Estimates, from a fitted model

Columns: ML-estimated formation enthalpy [eV/at.]; ML-estimated melting point [K]; ML-estimated rigidity modulus [GPa]
RbScHF₅: -3.34 728 14.2
Zr₃Ni₂ (space group Fddd): -0.40 1409 33.9
CeHf3: -0.06 1844 36.3
CoC₂ (space group P4₂/mnm): 0.28 1625 120
Li₃TcSO₈: -1.89 852 22.1
RbZn₃H₂N₃: -0.28 996 36.3
BeCO₃: -2.16 982 59
KZnPH₁₂O₁₀ (space group Pmn2₁): -1.42 603 13.1
Zn3TeS6: -0.57 980 21.4
TbW: 0.16 1872 37.9
BaHf₆Sn₃Zn₅: -0.41 1677 57
GdCo₀.₄Zn₀.₆O₂.₉₆₈: -2.68 1737 65
NiPb₂O₅: -1.03 1281 52
Ti₂C₃: -0.57 2487 152
PrBi₂C₃Cl₃O₉: -1.77 1006 25.6
Sm4CuGa2S10: -1.74 1481 33.0
Cs₃GdBr₆: -2.15 1006 6.3
K₂NaCeCl₆: -2.43 944 9.7
YTl₂P₃O₁₀: -2.53 1124 24.4
S₃Tb: -1.56 1419 31.6
Co3O8: -0.71 744 41.7
Ba2Pd17: -0.22 1689 41.4
SrHBrO: -2.24 979 14.1
Co9.87Mo3.13: -0.04 1637 111